Machine-learning estimates, not calculations

Crystal & Method & Remark & Result \\
\hline
cubic GaSb(110)/tetragonal Cu$_2$CdSnTe$_4$(001) interface & surrogate r²SCAN+rVV10 & - & work of separation (WoS) 0.4 J m-2 \\
P63/mmc Tm(0001) on I-42d CuAlS2(101) & surrogate r²SCAN+rVV10 & this method failed a lab check: work of separation & work of separation (WoS) 2.5 J m-2 \\
tetragonal HfSiS(001)/cubic Cs$_2$SnCl$_6$(100) interface & surrogate r²SCAN+rVV10 & this method failed a lab check: work of separation & work of separation (WoS) 0.2 J m-2 \\
I4/mmm Hf3Te2(001) on Fm-3m TaN(100) & surrogate r²SCAN+rVV10 & - & work of separation (WoS) 0.8 J m-2 \\
Fm-3m Co2FeSi(110) on I4/mcm Hf2Si(001) & surrogate r²SCAN+rVV10 & - & work of separation (WoS) 4.5 J m-2 \\
cubic VRh$_3$(110)/cubic ScSb(100) interface & surrogate r²SCAN+rVV10 & - & work of separation (WoS) 2.9 J m-2 \\
Fm-3m TiN(100) on P4/mmm TiAl(110) & surrogate r²SCAN+rVV10 & - & work of separation (WoS) 2 J m-2 \\
monoclinic ZrTe$_3$(10$\bar{1}$)/rhombohedral NiS(02$\bar{2}$1) interface & surrogate r²SCAN+rVV10 & - & work of separation (WoS) 0.7 J m-2 \\
cubic ErSb(100)/hexagonal CaAgAs(10$\bar{1}$0) interface & surrogate r²SCAN+rVV10 & this method failed a lab check: work of separation & work of separation (WoS) 1.3 J m-2 \\
hexagonal Y$_5$Ge$_3$(0001)/cubic NiAl(111) interface & surrogate r²SCAN+rVV10 & - & work of separation (WoS) 3.1 J m-2 \\
monoclinic MoO$_2$(10$\bar{1}$)/rhombohedral ZnPdF$_6$(01$\bar{1}$2) interface & surrogate r²SCAN+rVV10 & this method failed a lab check: work of separation & work of separation (WoS) 1.4 J m-2 \\
orthorhombic Fe$_3$Al$_2$Si$_4$(021)/trigonal Se(10$\bar{1}$0) interface & surrogate r²SCAN+rVV10 & this method failed a lab check: work of separation & work of separation (WoS) 1.9 J m-2 \\
tetragonal BaCu$_2$O$_2$(001)/orthorhombic SrZrO$_3$(010) interface & surrogate r²SCAN+rVV10 & - & work of separation (WoS) 2.4 J m-2 \\
cubic Au(110)/cubic TbNiSb(100) interface & surrogate r²SCAN+rVV10 & this method failed a lab check: work of separation & work of separation (WoS) 2.3 J m-2 \\
cubic Co(100)/tetragonal Ti$_4$O$_5$(101) interface & surrogate r²SCAN+rVV10 & - & work of separation (WoS) 4 J m-2 \\
cubic GaAs(110)/cubic Ag$_2$O(110) interface & surrogate r²SCAN+rVV10 & - & work of separation (WoS) 1.6 J m-2 \\
Pt3Sn(111) on Ti-ended TiB2(0001) (aluminium diboride structure) & surrogate r²SCAN+rVV10 & this method has passed no lab check, and failed one on pairs that react & interfacial cleavage energy 5.2 J m-2 \\
cubic ZrW$_2$(111)/hexagonal Nb$_2$GaC(0001) interface & surrogate r²SCAN+rVV10 & - & work of separation (WoS) 6.3 J m-2 \\
cubic ZnSe(100)/cubic TbN(100) interface & surrogate r²SCAN+rVV10 & - & work of separation (WoS) 1 J m-2 \\
cubic TbMg(100)/tetragonal CuAlSe$_2$(110) interface & surrogate r²SCAN+rVV10 & this method failed a lab check: work of separation & work of separation (WoS) 2.2 J m-2 \\
cubic NbIr$_3$(111)/monoclinic NbSb$_2$(10$\bar{1}$) interface & surrogate r²SCAN+rVV10 & - & work of separation (WoS) 2.5 J m-2 \\
Ta(110) on a W-ended W$_2$B(001) substrate & surrogate r²SCAN+rVV10 & this method has passed no lab check, and failed one on pairs that react & interfacial cleavage energy 6.1 J m-2 \\
P212121 BaSiO3(001) on Fm-3m Xe(110) & surrogate r²SCAN+rVV10 & - & work of separation (WoS) 0.2 J m-2 \\
Ca(001) on a V$_2$C(111) substrate & surrogate r²SCAN+rVV10 & this method has passed no lab check, and failed one on pairs that react & interfacial cleavage energy 2.1 J m-2 \\